Crystal, Symmetry, Theory, Electron mass (in the ab plane) [m_e]
Y3MgAlSn2Te11, "P63, no. 173", ML-r²SCAN+rVV10, 1.25
Hf3Pt4Al2Sb2 (hafnium platinum aluminum antimonide), "I-42m, no. 121", ML-r2SCAN meta-GGA, 0.52